Estimated by a model fitted to DFT

* A-type La2O3, complex of Be substituting for La and C replacing a La atom: ML-predicted HSE06 (remark: shallow levels aren't counted) transition level above valence band (0/-2) 4.07 eV
* rutile (TiO2), As_O-Mn_Ti pair: ML-estimated HSE06 (remark: shallow levels aren't counted) +5/+4 level, VBM-referenced 1.22 eV
* zinc-blende SiC, interstitial C beside substitutional Ca on the C sublattice: ML-HSE06 (remark: shallow levels aren't counted) +2/+1 level relative to the VBM 0.91 eV
* β-Si3N4, Be on Si's site next to Zn on Si's site: ML-estimated HSE06 (remark: shallow levels aren't counted) transition level for -2/-3 relative to the VBM 2.19 eV
* zinc-blende GaAs, complex of substitutional Si on the As sublattice and a F atom at an interstitial site: estimated HSE06 (remark: shallow levels aren't counted) thermodynamic 0/-2 level above the valence band 0.81 eV
* fluorite CaF2, nearest-neighbor pair of Si on the Ca site and N at a F site: ML-HSE06 (remark: shallow levels aren't counted) ε(+4/+3) referenced to the valence band edge 1.93 eV
* monoclinic HfO2, Al atom occupying a Hf site next to a Cu_i interstitial: ML-HSE06 (remark: shallow levels aren't counted) thermodynamic +1/0 level above the valence band 2.87 eV
* wurtzite ZnO, Cu-on-Zn substitution in the first coordination shell of Ta substituting for Zn: estimated HSE06 (remark: shallow levels aren't counted) +3/+2 ionization level above the VBM 1.36 eV
* monoclinic ZrO2 (P21/c), substitutional Re on the Zr site and interstitial Ni side by side: ML-predicted HSE06 (remark: shallow levels aren't counted) +1/0 level relative to the VBM 3.65 eV
* hafnon, HfSiO4, complex of Cl at a site normally held by O and Zr substituting for Hf at nearest-neighbour separation: ML-estimated HSE06 (remark: shallow levels aren't counted) ε(-1/-2) above the valence band maximum 6.41 eV
* cubic Y2O3 (Ia-3), substitutional Si on the Y site directly beside Co at an interstitial site: estimated HSE06 (remark: shallow levels aren't counted) +4/+3 charge-state transition energy above the VBM 0.91 eV
* SiGe, ordered as zinc blende (the real alloy is random), empty Si lattice site next to a single Be interstitial: surrogate HSE06 (remark: shallow levels aren't counted) -1/-2 charge-state transition energy above the VBM 0.89 eV